Rough figures, taken from calculations and perturbed at random

[approximate HSE06] 3C-SiC, Be atom occupying a Si site: transition level for -1/-2 relative to the VBM = 1.57 eV
[approximate HSE06] hexagonal La2O3 in P-3m1, Hf on the La sublattice paired with the N_O substitutional defect at nearest-neighbour distance (remark: the host may rearrange around Hf_La–N_O(+6); Hf_La–N_O(+6) may not be converged; Hf_La–N_O(+5) may not be converged): location of ε(+6/+5) above the valence band edge = 1.42 eV
[approximate HSE06] monoclinic HfO2, complex of an extra, interstitial N atom and an extra, interstitial N atom: thermodynamic 0/-1 level above the valence band = 3.47 eV
[approximate HSE06] HfZrO4 in Pc, Mg on Hf's site next to Y on Hf's site, an ordered alloy (remark: Mg_Hf–Y_Hf(-3) can rearrange into a lower defect; Mg_Hf–Y_Hf can rearrange into a lower defect): -1/-3 level, VBM-referenced = 2.03 eV
[approximate HSE06] cubic diamond (C), magnesium atom occupying a carbon site next to substitutional sulfur on the carbon sublattice: location of ε(+1/0) above the valence band edge = 0.96 eV
[approximate HSE06] rock-salt MgO, complex of Ga substituting for Mg and a single B atom replacing Mg at nearest-neighbour separation (remark: B_Mg–Ga_Mg(-2) has rearranged away from the named sites): thermodynamic charge transition level (0/-2) from the valence band = 6.43 eV
[approximate HSE06] θ-Al2O3 in C2/m, N at an O site next to a missing Al atom (remark: N_O–v_Al can rearrange into a lower defect): ε(+1/0) − E_V = 2.42 eV
[approximate HSE06] cubic GaAs, Be on Ga's site next to a vacancy of Ga (remark: Be_Ga–v_Ga can rearrange into a lower defect): ε(-2/-3) above the valence band maximum = 1.07 eV
[approximate HSE06] monoclinic ZrO2, substitutional tantalum on the zirconium sublattice: +1/0 charge-state transition energy above the VBM = 4.11 eV
[approximate HSE06] β-Ga2O3, nearest-neighbour configuration of H at an interstitial site and C substituting for O: ε(+3/+1) − E_V = 2.5 eV
[approximate HSE06] beta-Si3N4, Ge_Si-H_i pair: +1/-1 level, VBM-referenced = 2.8 eV
[approximate HSE06] wurtzite GaN, S atom occupying a N site paired with a Sn atom occupying a Ga site (remark: at or just beyond a band edge in HSE06): transition level above valence band (+1/0) = 3.29 eV